1. Ti13In [No. 226]: ML-r2SCAN first (lowest) plasmon energy 15.3 eV